Estimates for ideal, clean interfaces

YNi2(110) [Fd-3m] deposited on Al(111) [Fm-3m] by ML-r²SCAN+rVV10 → work of separation 3.7 J/m²
AlInP2(100) [P-4m2] [zincblende (110)] deposited on Ag5SbS4(010) [Cmc2_1] by ML-r²SCAN+rVV10 → work of separation 0.9 J/m²
Fe2B(001) [I4/mcm] deposited on MgPdF6(01-12) [R-3] by ML-r²SCAN+rVV10 (remark: this method failed a lab check: work of separation) → work of separation 3 J/m²
Nb3Se4(10-10) [P6_3/m] deposited on Ba2ZrS4(001) [I4/mmm] by ML-r²SCAN+rVV10 (remark: this method failed a lab check: work of separation) → work of separation 0.9 J/m²